Properties predicted by machine learning for known or invented materials (not first-principles results):

ZnCuWO$_{4}$ [Imma], calculated at 300 K | ML-r2SCAN+U | four phonon percent of heat carrying phonons scattering 14.2
RbPd$_{2}$F$_{5}$ [Imma], calculated at 300 K | ML-r²SCAN | four phonon percent of heat carrying phonons scattering 26.2